La3Mg3Rh2Al (space group P-62m) was studied in ML-r²SCAN, where its shear modulus equals 24.5 GPa.
Within ML-r²SCAN, the (20-23) facet of MnRhAl (space group P63/mmc) is found to have a work function of 4.33 eV.
non-crystalline BSiAlON (31.7 at.% B, 4.8 at.% Si, 3.2 at.% Al, 57.3 at.% O and 3 at.% N) was studied in ML-r²SCAN (remark: a learned potential made the glass), where its static dielectric constant equals 3.75.
Within ML-r²SCAN, the (111) facet of CeAuOSe (space group Cmme) (from the bulk band edges) is found to have an ionization potential of 4.09 eV.
Within ML-HSE, Co2LaPuO2Os2 (space group P4mm) is found to have a predicted band gap of 0.00 eV.
Cu2HgHoTe2Se2 (space group C2) was studied in ML-HSEsol (remark: 4f levels left out), where its predicted band gap equals 0.00 eV.
Within ML-r²SCAN+rVV10, Ca12H9Cl2N5OZn2 (space group C2/c) is found to have a hole mass of 7.7 m_e.
Within ML-HSE06 + spin-orbit coupling, In0.1875Al0.8125As0.0625P0.9375/AlAs0.75P0.25 on ZnSe(110) (remark: this method failed a lab check) is found to have an electron barrier from the first layer into the second of 0.04 eV.
amorphous Ge27Ag53Ga20 was studied in ML-r²SCAN+rVV10 (remark: a learned potential made the glass), where its Young's modulus equals 56 GPa.
Ce5Mg5Sc5As6N9 (space group P-1) was studied in ML-r²SCAN, where its static dielectric constant equals 41.8.
Within ML-HSE, LaVO4 (space group I41/amd) is found to have a predicted band gap of 4.59 eV.
CuNb2O6 (space group Immm) was studied in ML-r²SCAN, where its hole mass equals 3.17 m_e.